Crystal; Space group; Case; Functional; Remark; Result
Er2Zn2O5; Pm; -; ML-DFT (r2SCAN); -; formation enthalpy -2.85 eV atom⁻¹
S5O12; Pbcn, #60; -; ML-HSE06, on the structure from r2SCAN+U; -; ε∞ 2.60
Al2O3/crystalline TaWN2 interface; -; -; ML-DFT (r2SCAN); "a learned potential made the glass; this method failed a lab check"; EWF 4.83 eV
Be4Zn4C5N12; Ia-3; neutral Zn vacancy, Zn-rich; ML-DFT (r2SCAN); -; E_f 3.84 eV
Mo(110)/single-layer SnSe contact; -; -; ML-r2SCAN+rVV10 with HSE06 band edges; this method failed a lab check; electron injection barrier 0.70 eV
glassy YSiNbOx (Y:Si:Nb = 56:37:7); -; -; ML-r2SCAN+rVV10; a learned potential made the glass; density 4.29 g cm⁻³
F-43m AlP(110) on P63/mmc GaS(0001); -; -; ML-r2SCAN+rVV10; this method failed a lab check; work of separation 0.22 J/m^2
SnBeSi2N4; Pmn21; -; ML-HSE06 with spin-orbit coupling where it matters; -; effective mass of electrons 0.56 m0